Machine-learning estimates, not calculations

* C2/m TaTe2(20-1) on P-3m1 Tm2O2S(0001): ML-estimated r2SCAN+rVV10 (remark: this method failed a lab check: work of separation) work of interfacial separation 0.4 J/m^2
* Cu₃Au(111) [Pm3̄m]/BN(111)B [F4̄3m] stack: ML-estimated r2SCAN+rVV10 (remark: this method failed a lab check: work of separation) work of interfacial separation 1.8 J/m^2
* Fd-3m HfW2(111) on P-3m1 HfTe2(0001): ML-estimated r2SCAN+rVV10 work of interfacial separation 1.9 J/m^2
* P213 CoSi(111) on P-3m1 PtS2(0001): ML-estimated r2SCAN+rVV10 (remark: this method failed a lab check: work of separation) work of interfacial separation 2.4 J/m^2
* KCl(110) [Fm3̄m]/BeO(112̄0) [P6₃mc] stack: ML-estimated r2SCAN+rVV10 work of interfacial separation 0.3 J/m^2
* TaO₂(100) [P4₂/mnm]/LuPO₄(110) [I4₁/amd] stack: ML-estimated r2SCAN+rVV10 (remark: this method failed a lab check: work of separation) work of interfacial separation 2.1 J/m^2
* orthorhombic perovskite-type CaSnO₃(001) with a Sb(0001) overlayer: ML-estimated r2SCAN+rVV10 (remark: this method failed a lab check: a work of adhesion's change between two substrates) work of separation (WoS) 0.4 J/m^2
* Ta₂Ni(110) [I4/mcm]/CoSi₂(111) [Fm3̄m] stack: ML-estimated r2SCAN+rVV10 work of interfacial separation 4.5 J/m^2
* PtCoO₂(011̄2) [R3̄m]/AuI(001) [P4₂/ncm] stack: ML-estimated r2SCAN+rVV10 (remark: this method failed a lab check: work of separation) work of interfacial separation 0.5 J/m^2
* TmAu(100) [Pm3̄m]/Ti₉Se₂(010) [Pbam] stack: ML-estimated r2SCAN+rVV10 work of interfacial separation 2.6 J/m^2
* I-4 Zr3Te(100) on C2/c Cu6Sn5(110): ML-estimated r2SCAN+rVV10 work of interfacial separation 2.7 J/m^2
* Sr(101̄1) [P6₃/mmc]/SrNb₄O₆(001) [P4/mmm] stack: ML-estimated r2SCAN+rVV10 work of interfacial separation 2.1 J/m^2
* rock salt-type SrO(001) with a Cr(110) overlayer: ML-estimated r2SCAN+rVV10 (remark: this method failed a lab check: a work of adhesion's change between two substrates) work of separation (WoS) 1.2 J/m^2
* ZrSi(001) [Cmcm]/FeAs₂(010) [Pnnm] stack: ML-estimated r2SCAN+rVV10 (remark: this method failed a lab check: work of separation) work of interfacial separation 1.9 J/m^2
* HfW₂(100) [Fd3̄m]/ScGe(111) [Cmcm] stack: ML-estimated r2SCAN+rVV10 work of interfacial separation 3.8 J/m^2
* WSi₂(101) [I4/mmm]/MoB(001) [I4₁/amd] stack: ML-estimated r2SCAN+rVV10 work of interfacial separation 3.7 J/m^2
* TaAs₂(101̄) [C2/m]/Nb(110) [Im3̄m] stack: ML-estimated r2SCAN+rVV10 work of interfacial separation 3 J/m^2
* ZrN(100) [Fm3̄m]/SiC₂N₄(100) [Pn3̄m] stack: ML-estimated r2SCAN+rVV10 (remark: this method failed a lab check: work of separation) work of interfacial separation 1.6 J/m^2
* HfTe₂(0001) [P3̄m1]/AuSn(101̄1) [P6₃/mmc] stack: ML-estimated r2SCAN+rVV10 work of interfacial separation 0.6 J/m^2
* Cmmm Nb5B6(010) on Pnma GaO2H(100): ML-estimated r2SCAN+rVV10 (remark: this method failed a lab check: work of separation) work of interfacial separation 2.1 J/m^2
* LiC(011) [Immm]/CuRhO₂(112̄0) [R3̄m] stack: ML-estimated r2SCAN+rVV10 work of interfacial separation 2 J/m^2
* ZrTe₅(010) [Cmcm]/Nb(110) [Im3̄m] stack: ML-estimated r2SCAN+rVV10 work of interfacial separation 1.8 J/m^2
* Li(110) [Im3̄m]/ThN(110) [Fm3̄m] stack: ML-estimated r2SCAN+rVV10 work of interfacial separation 1.5 J/m^2
* P6/mmm YB2(11-20) on Fd-3m ZrMo2(100): ML-estimated r2SCAN+rVV10 work of interfacial separation 3.8 J/m^2
* Au(100) [Fm3̄m]/CaCd₂P₂(101̄1) [P3̄m1] stack: ML-estimated r2SCAN+rVV10 (remark: this method failed a lab check: work of separation) work of interfacial separation 1.4 J/m^2
* BeSe(110) [F4̄3m]/AlGaN₂(100) [Pmc2₁] [wurtzite (11-20)] stack: ML-estimated r2SCAN+rVV10 work of interfacial separation 0.7 J/m^2
* La(111) [Fm3̄m]/CoSi₂(111) [Fm3̄m] stack: ML-estimated r2SCAN+rVV10 work of interfacial separation 3.8 J/m^2
* TaAs₂(201̄) [C2/m]/TiSe(101̄0) [P6₃/mmc] stack: ML-estimated r2SCAN+rVV10 work of interfacial separation 1.5 J/m^2
* TaN-terminated TaN(112̄1) (ε-TaN type) with a Mg(0001) overlayer: ML-estimated r2SCAN+rVV10 (remark: this method has passed no lab check, and failed one on pairs that react) work of separation (WoS) 2.3 J/m^2
* LaGa₂(101̄2) [P6/mmm]/ScSe(100) [Fm3̄m] stack: ML-estimated r2SCAN+rVV10 work of interfacial separation 1.1 J/m^2
* YbHg(100) [Pm3̄m]/PtCoO₂(011̄2) [R3̄m] stack: ML-estimated r2SCAN+rVV10 work of interfacial separation 3 J/m^2
* Bi₂O₂Te(112) [I4/mmm]/Ca₃V₂O₈(100) [C2/m] stack: ML-estimated r2SCAN+rVV10 work of interfacial separation 1.2 J/m^2